Formula, Functional, Remark, ΔE_form [eV/atom]
Fe0.6Co0.2Si0.11Ta0.09 glass, ML-DFT-r2SCAN, a learned potential made the glass, 0.00
amorphous Ti69Mg27Ga4 oxide, ML-r2SCAN+rVV10, a learned potential made the glass, -3.21
amorphous Se0.89Si0.07As0.04, ML-r2SCAN+rVV10, a learned potential made the glass, -0.02
amorphous Sb0.27Te0.26Ge0.24Se0.23, ML-r2SCAN+rVV10, a learned potential made the glass, -0.02
amorphous Te0.44Se0.38Ge0.1Zr0.08, ML-r2SCAN+rVV10, a learned potential made the glass, -0.16
amorphous Si0.74P0.16Sr0.1Ox, ML-r2SCAN+rVV10, a learned potential made the glass, -2.90
amorphous Se0.43Sb0.39Si0.18, ML-r2SCAN+rVV10, a learned potential made the glass, -0.16
amorphous lanthanum scandium oxide (Sc/(La+Sc) = 0.06), ML-r2SCAN+rVV10, a learned potential made the glass, -3.66